Estimates, from a fitted model

For each compound: ML-estimated point of fusion [K]; ML-estimated bulk modulus [GPa]; ML-estimated energy of formation [eV atom⁻¹]; ML-estimated heat conductivity [W/(m K)]
Hg3RbSmTe9Zn4: 1085 32 -0.62 0.456
Al₂FeS₄: 1482 59 -1.15 2.80
Li4H4Ni: 832 36 -0.35 22.7
Ce₀.₉₈V₀.₀₄₀₅Ta₀.₇₆₉₅Te₁.₂₁: 1946 55 -1.01 1.53
AlC₃H₉: 304 8 -0.14 3.83
BaTe₂O₅ (P2₁/c): 1123 36 -1.79 1.41
Rb₂SmCl₆: 870 14 -2.30 0.83
Sr₅Ga₈Mo₃O₂₆: 1588 90 -2.47 1.79
Rb₃ScBr₆ (Fm-3m): 971 14 -2.04 0.68
Ba₂SiSe₄: 1506 32 -1.70 0.82
GePbS₄Si: 985 30 -0.61 0.84
Li2CuCl4: 648 26 -1.55 1.48
EuNbAl5: 1663 90 -0.42 19.5
Sb0.98As2.02S2: 780 32 -0.19 1.13
CdN: 1018 100 0.41 7.8
Y5Si4: 1947 80 -0.85 2.23
Fe₈In₃ (C2/m): 1399 110 0.04 13.5
Pd₃Sb₂S₂: 988 76 -0.47 10.0
Rh₀.₉Co₀.₁: 1934 260 0.02 95
AsO₃: 882 51 -1.16 12.9
Na₈GeO₆: 1190 53 -1.75 2.91
Cu₂W₆: 2255 280 0.15 34.4
Lu₂Se₃ (lutetium(III) selenide): 2003 55 -2.02 3.08
LuBr₃ (lutetium bromide): 1227 18 -2.12 1.48